Machine-learning estimates, not calculations

- monoclinic HfO2, Cu_i interstitial beside silver substituting for hafnium: ML-estimated HSE06 (remark: shallow levels aren't counted) -2/-4 transition level relative to the CBM (downward) 0.21 eV